Estimates for ideal, clean interfaces

surrogate r²SCAN+rVV10 predicts that P6₃/mmc Ti(0001) on top of P6/mmm YGa₂(10-11) has a work of separation W_sep of 3.1 J/m^2.
surrogate r²SCAN+rVV10 gives Im-3m Nb(110) on top of P-3m1 Tm₂O₂S(0001) (remark: this method failed a lab check: work of separation) a work of separation W_sep of 2.34 J/m^2.
surrogate r²SCAN+rVV10 predicts that I4/mcm Ta₂B(001) on top of Fm-3m Ca(100) has a work of separation W_sep of 2.41 J/m^2.
surrogate r²SCAN+rVV10 predicts that P6₃/mmc Co(10-10) on top of Fm-3m Al(100) has a work of separation W_sep of 3.67 J/m^2.
surrogate r²SCAN+rVV10 gives Fm-3m Cu(110) on Cmcm CaAg(001) a work of separation W_sep of 2.26 J/m^2.
surrogate r²SCAN+rVV10 predicts that Ti(0001) on an ε-TaN-structured TaN(10−11) substrate (remark: this method has passed no lab check, and failed one on pairs that react) has a work of separation W_sep of 4.74 J/m^2.
surrogate r²SCAN+rVV10 gives Fm-3m CeO₂(110) on top of P4₂/mnm CoF₂(110) a work of separation W_sep of 0.86 J/m^2.
surrogate r²SCAN+rVV10 gives P-3m1 Co₂AlSi₂(0001) on top of Fm-3m PtIn₂(111) a work of separation W_sep of 1.72 J/m^2.